Approximate values from a learned model for known or invented materials.

With ML-r²SCAN+rVV10, we obtain for SiS₂O₈ (P1̄) (at 300 K) an isotopically pure lattice thermal conductivity of 5.0 W/(m K). With ML-r²SCAN+rVV10, we obtain for Be₃MgAs₈Se₆S₁₈ (Pna2₁) (at 300 K) an isotopically pure lattice thermal conductivity of 0.85 W/(m K). Calculations on AlIn2PbO5 (P1) (at 300 K) with ML-r2SCAN yield an isotopically pure lattice thermal conductivity of 2.16 W/(m K). Calculations on Sr2MgWO6 (Fm-3m) (at 300 K) with ML-r2SCAN yield an isotopically pure lattice thermal conductivity of 4.2 W/(m K). With ML-r²SCAN+U, we obtain for the gallium molybdenum oxide GaMoO₄ (I4₁md) (at 300 K) an isotopically pure lattice thermal conductivity of 12.6 W/(m K). Calculations on Pb12Nb5S22 (Cm) with ML-r²SCAN+rVV10 yield a mean lattice thermal conductivity with one isotope of each element at 300 K by the Boltzmann equation in r2SCAN of 0.74 W/(m K). With ML-r2SCAN, we obtain for IrRu₃Sn₆CeTe₆ (R3̄) (temperature: 300) a mean lattice thermal conductivity with one isotope of each element at 300 K by the Boltzmann equation in r2SCAN of 1.21 W/(m K). Calculations on ZnLa₃SiH₃N₆ (P2) (temperature: 300) with ML-r²SCAN+rVV10 yield a mean lattice thermal conductivity with one isotope of each element at 300 K by the Boltzmann equation in r2SCAN of 3.4 W/(m K). With ML-r2SCAN, we obtain for NiBiF5 (P-1) (at 300 K) an isotopically pure lattice thermal conductivity of 1.72 W/(m K). Calculations on SrMgF4 (P21/c) (at 300 K) with ML-r²SCAN+U yield an isotopically pure lattice thermal conductivity of 1.89 W/(m K). Calculations on GeAsTe₃ (P3̄1m) (at 300 K) with ML-r²SCAN+rVV10 yield an isotopically pure lattice thermal conductivity of 1.28 W/(m K). Calculations on the lithium calcium thorium sulfide Li₂CaThS₄ (P2/m) (at 300 K) with ML-r²SCAN+rVV10 yield an isotopically pure lattice thermal conductivity of 2.00 W/(m K).